Rough figures, taken from calculations and perturbed at random

SiGe [F-43m], interstitial Cu atoms in the +1 charge state, ordered zinc-blende by approximate r2SCAN (remark: The lowest form's or the saddle's largest moves, in the smaller cell and then in HSE06, add up to over 0.8 Å, so HSE06's value is less sure) => long-range migration barrier (in all three dimensions) 0.32 eV
zinc-blende GaSb, Be_Ga-H_i pair by approximate HSE06 => binding energy associated with Be_Ga(-1) + H_i(+1) → Be_Ga–H_i(0) 0.49 eV
zircon-type ZrSiO4, substitutional N on the O sublattice next to a vacancy on the O site by approximate HSE06 => pair binding energy at total charge -3 -0.1 eV
4H-SiC, B on C's site next to interstitial F by approximate HSE06 (remark: B_C–F_i(+4) may not be converged) => transition level above valence band (+4/+2) 0.18 eV
Si, Al substituting Si and migrating via a Si vacancy carrying total charge -1, diamond-cubic by approximate HSE06 (remark: In r2SCAN, at the lowest form, the triplet lies only +0.06 eV from the closed shell before it relaxes, and it has a path only in the smaller cell) => migration barrier (in all three dimensions) 1.35 eV
2H-MoS2 [P63/mmc], P on S's site next to Ti on Mo's site by approximate HSE06 (remark: at or just beyond a band edge in HSE06) => 0/-1 thermodynamic level below the CBM 1.41 eV
sapphire (Al2O3), Si_Al substitution beside substitutional N on the O sublattice by approximate HSE06 => binding energy (attraction positive) for N_O(+1) + Si_Al(+1) → N_O–Si_Al(+2) 0.2 eV
bixbyite In2O3, Ge on In's site next to Mg on In's site by approximate HSE06 => binding energy evaluated at the conduction band's bottom 0.64 eV
diamond-cubic Ge [Fd-3m], Ga_Ge substitutional defect and the N_Ge substitutional defect on neighbouring sites by approximate HSE06 => location of ε(0/-1) above the valence band edge 0.63 eV
Hf0.5Zr0.5O2 in hafnia's polar orthorhombic form, with Hf and Zr in alternate (001) planes, complex of a single W atom replacing Hf and substitutional La on the Zr site at nearest-neighbour separation by approximate HSE06 => binding energy (positive if they attract) (La_Zr(-1) + W_Hf(0) → La_Zr–W_Hf(-1)) 0.02 eV
α-quartz GeO2, Y at a site normally held by Ge next to N on the O sublattice by approximate HSE06 (remark: N_O–Y_Ge can rearrange into a lower defect; Y_Ge can rearrange into a lower defect) => binding energy (positive if they attract) (N_O(0) + Y_Ge(-1) → N_O–Y_Ge(-1)) -0.26 eV
β-Si3N4, boron on the silicon site paired with substitutional magnesium on the silicon sublattice by approximate HSE06 (remark: the host may rearrange around B_Si–Mg_Si(+1)) => association energy for B_Si(0) + Mg_Si(0) + h⁺ → B_Si–Mg_Si(+1) 1.25 eV
zinc-blende InP, single P vacancy and substitutional C on the P site side by side by approximate HSE06 => binding energy (positive if they attract) (between neutral defects) 1.91 eV
ZnO [P63mc], vanadium migration by the interstitial mechanism, wurtzite, charge +2, unpaired electrons: 3 by approximate r2SCAN (remark: In r2SCAN a form with the displaced host atom further from the guest, or the host further rearranged, lies up to 0.2 eV below the lowest compact form; At the lowest form or the saddle a carrier is only weakly bound, and spreads over much of the supercell) => Em in the (0 0 1) plane 0.95 eV
o-HfO2 [Pca21], nearest-neighbour configuration of Al substituting for Hf and Zr occupying one Hf site by approximate HSE06 => 0/-1 level relative to the VBM 0.59 eV
wurtzite AlN, substitutional calcium on the aluminum sublattice by approximate HSE06 => 0/-1 transition level relative to the CBM (downward) 4.68 eV
wurtzite GaN, complex of As occupying one N site and the As-on-N substitution at nearest-neighbour separation by approximate HSE06 => (+2/+1) level measured from the valence band maximum 0.65 eV
periclase (MgO), Al on Mg's site next to Ga on Mg's site by approximate HSE06 => +2/0 charge-state transition energy above the VBM 5.52 eV
β-Ga2O3 [C2/m], S on O's site next to interstitial O by approximate HSE06 => 0/-2 level relative to the VBM 3.99 eV
cubic Y2O3 [Ia-3], O vacancy paired with interstitial H by approximate HSE06 => binding energy (positive if they attract) (Fermi level at the host's own trapped hole's level) -0.13 eV
rhombohedral LaAlO3, complex of silicon on the aluminum site and a hydrogen atom at an interstitial site by approximate HSE06 (remark: Si_Al–H_i(+2) is lower with its parts further apart) => binding energy (Fermi level at mid-gap) -0.21 eV
monoclinic ZrO2, first-neighbour pair formed by one O atom in an interstitial position and an interstitial O atom by approximate HSE06 => binding energy when E_F lies at the conduction band's bottom -0.6 eV
zinc-blende CdTe [F-43m], As on Te's site next to P on Te's site by approximate HSE06 (remark: the host may rearrange around As_Te(+1); the host may rearrange around P_Te(+1)) => fixed-charge binding energy (q = +2) 0.9 eV
zinc-blende GaAs, nearest-neighbor pair of Mg in place of one Ga atom and Cu at a Ga site by approximate HSE06 => fixed-charge binding energy (q = -3) -0.81 eV
α-quartz SiO2, Mg_Si-S_O complex by approximate HSE06 (remark: Mg_Si–S_O(+3) has rearranged away from the named sites; Mg_Si–S_O(+3) may not be converged; the host may rearrange around Mg_Si–S_O(+3)) => (+3/+2) level measured from the valence band maximum 0.74 eV
bixbyite Sc2O3, complex of a vacancy on the O sublattice and a single Al atom replacing Sc at nearest-neighbour separation by approximate HSE06 => fixed-charge binding energy (q = 0) -0.06 eV
InGaZnO4 [P2/m], nearest-neighbor pair of Sn substituting for In and substitutional Mg on the Zn sublattice, an ordered alloy by approximate HSE06 => binding energy for E_F pinned at the valence band's top 0.28 eV
cubic BN, Si-on-B substitution with a vacant N site as its nearest neighbour by approximate HSE06 (remark: v_N can rearrange into a lower defect) => neutral-state association energy 5.4 eV
LiTaO3 [R3c], migration of interstitial Ni, rhombohedral, charge +2, unpaired electrons: 2 by approximate r2SCAN => migration energy (within the (0 0 1) plane) 2.24 eV
zinc-blende ZnSe [F-43m], nearest-neighbor pair of a vacancy on the Se site and a V_Se vacancy by approximate HSE06 => position of the +2/0 level above the VBM 1.2 eV
CaF2 [Fm-3m], hafnium migration by the interstitial mechanism, fluorite-type, charge +4 by approximate r2SCAN (remark: 3 of the search's elastic bands or relaxations gave no result, which could hide a lower path; In r2SCAN a form with the displaced host atom further from the guest, or the host further rearranged, lies up to 0.7 eV below the lowest compact form; The r2SCAN search in 324 sites also met a path whose top is at only about 2.3 eV) => migration barrier (in all three dimensions) 2.33 eV
GaP [F-43m], migration of interstitial nitrogen, zinc-blende, charge -1 by approximate r2SCAN => diffusion barrier (in all three dimensions) 2.01 eV